# Values estimated by a neural network for possibly hypothetical materials

Formula	Space group	Case	Method	Remark	Result
Ga3AlO6	R-3, rhombohedral	Ti_Al, in the growth environment that most promotes this defect	ML-r2SCAN with HSE06 band edges	further charges may be stable	defect formation energy E^f for a mid-gap Fermi level -0.37 eV
Cs6Hf4Mg2Ge3	P-3m1, trigonal	(01-11) facet	ML-r²SCAN	-	surface formation energy 0.16 J/m²
non-crystalline TaAlOxNy (Ta:Al = 78:22, O:N = 80:20)	-	-	an ML model of a learned potential	-	specific mass 6.09 g/cc
La12YMg3	P4/mmm, tetragonal	-	ML-r²SCAN	-	bulk modulus K 27.3 GPa
tantalum dioxide (100) on top of tetragonal germanium dioxide (110), fit 3	-	-	ML-r2SCAN+rVV10 with HSE06 band edges	this method failed a lab check	Schottky barrier to the conduction band 0.05 eV
Zr4Co3B4Rh	Imm2	Co and Zr on each other's sites, charge: 0	ML-r²SCAN	-	total energy change on exchanging the positions of two nearby atoms 2.83 eV
Cu2SnO3	Imm2, orthorhombic	(130) facet	ML-r²SCAN	-	workfunction 4.94 eV
ZnP6ON10	C2/m, monoclinic	-	ML-r²SCAN	without LO-TO splitting	maximum zone-center phonon frequency (no LO-TO splitting) 1328 1/cm
amorphous Ga28Sb14Te58	-	-	ML-r2SCAN+D3	a learned potential made the glass	formation energy E_f -0.21 eV atom⁻¹
CaMn6Si11	Pm, monoclinic	-	ML-r²SCAN	-	predicted E_g 0.00 eV
tungsten disulfide monolayer/Hf0.6Sc0.4O1.8 interface	-	-	ML-r2SCAN with hybrid band edges	a learned potential made the glass; this method failed a lab check	conduction band offset (Hf0.6Sc0.4O1.8 relative to WS2) 2.11 eV
RbGa4O(OH)3F8	Cm, monoclinic	(111) facet	ML-r²SCAN	-	surface formation energy 0.58 J/m²
B8H7BrN2	C2/c, monoclinic	-	ML-HSE06	-	predicted E_g 4.80 eV
C17H10IF4Br3	P-1	-	ML-r2SCAN+rVV10	-	hole mass 6.4 m_0
non-crystalline Ti0.43Ge0.4La0.09Al0.08O1.915	-	-	ML-r2SCAN with HSE06's shift	a learned potential made the glass; this method failed a lab check	predicted Tauc gap 4.41 eV
Ti2VPt9	P4/mmm	-	ML-r²SCAN	-	unscreened plasma frequency 2.74 eV
La3NbIrPbO14	P1, triclinic	-	ML-r²SCAN	without LO-TO splitting	maximum zone-center phonon frequency (no LO-TO splitting) 839 1/cm
AlCrSb2O8	Imm2, orthorhombic	(011) facet	ML-r²SCAN	-	surface formation energy 1.33 J/m²
Sc3ZrRh	C2/m, monoclinic	-	ML-r²SCAN	-	unscreened plasma frequency 2.42 eV
InGa2Te3As3	P21/m, monoclinic	(10-1) facet, from the bulk band edges	ML-HSE06	-	ionization potential (IP) 4.90 eV
non-crystalline Ga12Ge25Se42Si21	-	-	ML-HSE06	a learned potential made the glass	predicted gap without tail states 1.92 eV
C12H13ClN2O4	P21	(001) surface, from the bulk band edges	ML-r2SCAN+rVV10	-	ionization potential (IP) 5.80 eV
Sr3LiCoN3	P4/nmm, tetragonal	-	ML-r2SCAN+rVV10	-	bulk modulus K 67 GPa
YIn on amorphous HfO2	-	-	ML-r²SCAN	a learned potential made the glass; this method failed a lab check	effective work function 3.33 eV